Estimated by a model fitted to DFT

ML-predicted r2SCAN+rVV10 run on Pd5B2(100)/BeTe(110) interface (remark: this method failed a lab check: work of separation) finished: work of separation (WoS) = 1.3 J m⁻²